Machine-learning estimates, not calculations

hexagonal cobalt(10-10)/tantalum nitride (10-10) (P-6m2) junction by ML-estimated r2SCAN+rVV10 → work of separation 2.7 J/m²
hexagonal beryllium(10-11)/monoclinic Pt5Se4(001) junction by ML-estimated r2SCAN+rVV10 → work of separation 1.8 J/m²
Pm-3m CoGa(110) on Fm-3m NiSi2(110) by ML-estimated r2SCAN+rVV10 → work of separation 2.7 J/m²
tetragonal titanium aluminide (001)/tetragonal yttrium disilicide (001) junction by ML-estimated r2SCAN+rVV10 → work of separation 5 J/m²